# ML estimates for real and hypothetical materials

[ML-r²SCAN] Cr2Ni5Ru in Immm: R at λ = 550 nm = 64 %
[ML-r²SCAN] NiAuIn2 in Imm2: R at λ = 550 nm = 57 %
[ML-r²SCAN] VReSn4 in I4/mcm: R at λ = 550 nm = 51 %
[ML-r2SCAN+rVV10] BaCa2GeO in P4/mmm: R at λ = 550 nm = 36 %
[ML-r²SCAN] CoRh3Al2 in P63/mmc: R at λ = 550 nm = 58 %
[ML-r²SCAN] Pd3Co2Se6 in R-3: R at λ = 550 nm = 51 %
[ML-r²SCAN] Si3InCN in P-3m1: R at λ = 550 nm = 34 %
[ML-r²SCAN] Ba2Zn13Ga4Pt6 in P-4m2: R at λ = 550 nm = 61 %